Within ML-r2SCAN+U shifted to the HSE06 gap, SrTi2O4 (P1) is found to have a direct absorption edge (α = 1 μm⁻¹) of 1.83 eV.

Within ML-r2SCAN+U shifted to the HSE06 gap, KCrTe$_6$ (R-3, No. 148) is found to have a direct absorption edge (α = 1 μm⁻¹) of 0.96 eV.

Within ML-r2SCAN shifted to the HSE06 gap, Ba2ZrGeO6 (Fm-3m) is found to have a direct absorption edge (α = 1 μm⁻¹) of 5.84 eV.

Within ML-r2SCAN+rVV10 shifted to the HSE06 gap, CsErS$_2$ (P6$_3$/mmc, No. 194) is found to have a direct absorption edge (α = 1 μm⁻¹) of 3.79 eV.

CuSrV$_4$O$_{12}$ (C2, No. 5) was studied in ML-r2SCAN+U shifted to the HSE06 gap, where its direct absorption edge (α = 1 μm⁻¹) equals 3.84 eV.

Within ML-r2SCAN shifted to the HSE06 gap with spin–orbit coupling, Rb$_2$SiZnSb$_2$ (P3m1, No. 156) is found to have a direct absorption edge (α = 1 μm⁻¹) of 1.06 eV.

TcAsO$_2$F$_8$ (P2$_1$/c, No. 14) was studied in ML-r2SCAN+rVV10 shifted to the HSE06 gap, where its direct absorption edge (α = 1 μm⁻¹) equals 4.91 eV.

Within ML-r2SCAN+rVV10 shifted to the HSE06 gap, Ge4H4AgF4P2NbO (Cmce) is found to have a direct absorption edge (α = 1 μm⁻¹) of 2.51 eV.

Within ML-r2SCAN+rVV10 shifted to the HSE06 gap, C14H12Cl2N2 (P21/c) is found to have a direct absorption edge (α = 1 μm⁻¹) of 4.18 eV.

Within ML-r2SCAN shifted to the HSE06 gap, Zn$_3$P$_4$O$_6$F$_6$ (I-43m, No. 217) is found to have a direct absorption edge (α = 1 μm⁻¹) of 6.79 eV.

Within ML-r2SCAN+rVV10 shifted to the HSE06 gap, C$_7$H$_2$BrF$_4$NO (P-1, No. 2) is found to have a direct absorption edge (α = 1 μm⁻¹) of 3.49 eV.

Cs2Sr2(CO3)3 (I213) was studied in ML-r2SCAN shifted to the HSE06 gap, where its direct absorption edge (α = 1 μm⁻¹) equals 7.05 eV.

RbHSi2O5 (Pnma) was studied in ML-r2SCAN shifted to the HSE06 gap, where its direct absorption edge (α = 1 μm⁻¹) equals 7.26 eV.

Within ML-r2SCAN+U shifted to the HSE06 gap, NaCaFeUO$_6$ (F-43m, No. 216) is found to have a direct absorption edge (α = 1 μm⁻¹) of 3.65 eV.

Within ML-r2SCAN+rVV10 shifted to the HSE06 gap, Na$_3$Ra$_3$As$_2$P (P-62m, No. 189) is found to have a direct absorption edge (α = 1 μm⁻¹) of 1.45 eV.

Li$_3$Sc$_2$GeS$_6$ (C2/m, No. 12) was studied in ML-r2SCAN shifted to the HSE06 gap, where its direct absorption edge (α = 1 μm⁻¹) equals 1.37 eV.